RuAl(110)/TiO2-terminated SrTiO₃(001) (cubic perovskite type) stack
functional: ML-r2SCAN+rVV10 with HSE06 band edges
electron barrier height: 0.33 eV

monoclinic Ba2 Br6 V1 in P2₁/c
functional: ML-r2SCAN+U+rVV10
formation energy from the elements: -2.11 eV per atom

monoclinic Bi1 Na1 O8 Se2 in C2/m
functional: ML-r2SCAN+rVV10
incompressibility: 38.8 GPa

tetragonal Mg5 Sc4 Zr4 in I4/m
functional: ML-r2SCAN meta-GGA
predicted energy band gap: 0.00 eV

rhombohedral Lu8 S4 Se1 Sn3 in R3̄m
functional: ML-r2SCAN meta-GGA
plasma energy ħω_p: 3.53 eV

RhSbSe in Pmn21, (010) surface
functional: ML-r2SCAN meta-GGA
NH₃ adsorption energy (r2SCAN): -1.03 eV

trigonal Cu4 Pd5 Zn6(0001) surface in P3̄m1
functional: ML-RPBE
ΔE_H (RPBE): 0.04 eV

orthorhombic Au1 K1 Se1 in Cmcm, interstitial H
functional: ML-r2SCAN+rVV10 with HSE06 band edges
remark: further charges may be stable
acceptor level (0/-) above E_v: 1.40 eV